Machine-learning estimates, not calculations

BN(110) (F-43m)/NaBr(110) (Fm-3m) interface by ML-predicted r²SCAN+rVV10 -> separation work 0.27 J/m2
CuMnAs(001) (P4/nmm)/AlP(110) (F-43m) interface by ML-predicted r²SCAN+rVV10 (remark: this method failed a lab check: work of separation) -> separation work 1.83 J/m2
HfTe3(001) (P21/m)/NaI(100) (Fm-3m) interface by ML-predicted r²SCAN+rVV10 (remark: this method failed a lab check: work of separation) -> separation work 0.21 J/m2
CoSn(20-21) (P6/mmm)/CoPt(100) (P4/mmm) interface by ML-predicted r²SCAN+rVV10 -> separation work 3.21 J/m2